Surrogate-model predictions

Formula  Space group  System  Functional  Remark  Result
rhombohedral LaAlO3  -  Si_Al-K_i pair  estimated HSE06  -  binding energy for all-neutral constituents -0.01 eV
HfZrO4  Pc  Na_Zr-Sc_Zr complex, an ordered alloy  ML-estimated HSE06  shallow levels aren't counted  -1/-2 level below the conduction band minimum 4.28 eV
rutile GeO2  -  Sc in place of one Ge atom paired with a Si_Ge substitution  estimated HSE06  -  binding energy evaluated at mid-gap 0.09 eV
diamond-cubic Ge  -  single Bi atom replacing Ge as a nearest neighbour of a single N interstitial  ML-predicted HSE06  -  binding energy for all-neutral constituents 0.95 eV
zincite (ZnO)  -  Li interstitial directly beside a single Sn atom replacing Zn  ML-estimated HSE06  -  binding energy of the +1 complex 0.06 eV
cuprite red copper oxide  Pn-3m, no. 224  interstitial vanadium diffusion, 1+ charge state  estimated HSE06  -  migration barrier 0.55 eV
zinc-blende SiC  -  arsenic at a silicon site next to phosphorus substituting for silicon  ML-HSE06  -  complex binding energy with E_F at mid-gap -0.49 eV
2H-WS2  -  complex of a K interstitial and an extra, interstitial K atom  surrogate HSE06  -  binding energy (positive if they attract) (between neutral defects) -0.38 eV
La2O3  -  interstitially diffusing Br in charge state -1, hexagonal  ML-predicted HSE06  -  long-range migration barrier 0.83 eV
α-Al2O3  -  C at an O site paired with a Cl_i interstitial  ML-estimated HSE06  -  binding energy of the pair in charge state +2 2.76 eV
HfO2  Pca21  S on O's site next to Y on Hf's site  estimated HSE06  shallow levels aren't counted  +1/-1 level, VBM-referenced 2.22 eV
cubic Sc2O3  Ia-3  substitutional Ta on the Sc site as a nearest neighbour of one Be atom in an interstitial position  ML-estimated HSE06  shallow levels aren't counted  position of the +4/+2 level above the VBM 3.87 eV
zinc-blende SiGe  -  Cd_Ge-Sn_Ge pair, an ordered alloy  estimated HSE06  -  defect-pair binding energy for Cd_Ge(-2) + Sn_Ge(0) → Cd_Ge–Sn_Ge(-2) -0.01 eV
β-Ga2O3  -  Sn_Ga-Cr_i pair  estimated HSE06  -  fixed-charge binding energy for Sn_Ga(+1) + Cr_i(+2) → Sn_Ga–Cr_i(+3) -0.86 eV
monoclinic ZrO2  P21/c  P in place of one O atom paired with Ti in place of one Zr atom  ML-predicted HSE06  -  binding energy (positive if they attract) (Fermi level at the conduction band's bottom) 0.05 eV
zinc-blende GaP  -  interstitially diffusing Ca in the +2 charge state  ML-r2SCAN  -  migration barrier 1.47 eV
diamond cubic Si  Fd-3m  interstitial Co next to interstitial Li  ML-HSE06  -  association energy for Co_i(0) + Li_i(+1) + e⁻ → Co_i–Li_i(0) 0.27 eV
bixbyite In2O3  Ia-3  one Be atom in place of a host In atom next to the F_O substitutional defect  ML-estimated HSE06  -  binding energy (positive if they attract) (Fermi level at the conduction band's bottom) 0.9 eV
SiO2  P3221  Br interstitial carrying total charge -1, α-quartz  ML-predicted r2SCAN  -  kinetic barrier to long-range diffusion 0.25 eV
zinc-blende GaSb  -  interstitial Pd atoms [0]  estimated r2SCAN  -  activation energy for migration 0.33 eV
beta-Si3N4  -  1NN complex of S substituting for N with Hf on the Si sublattice  estimated HSE06  shallow levels aren't counted  0/-1 ionization level above the VBM 4.05 eV
α-GaN  -  single Li interstitial immediately neighbouring the Y_Ga substitutional defect  ML-predicted HSE06  -  binding energy for E_F pinned at the valence band's top 0.11 eV
zinc-blende GaAs  -  complex of a vacant Ga site and an extra, interstitial Mn atom  ML-HSE06  -  binding energy (positive if they attract) (v_Ga(-2) + Mn_i(+1) → v_Ga–Mn_i(-1)) 2.34 eV
TiN  -  substitutional Hf on the Ti sublattice diffusing with a Ti vacancy, rock-salt  ML-estimated r2SCAN  -  long-range migration barrier 4.52 eV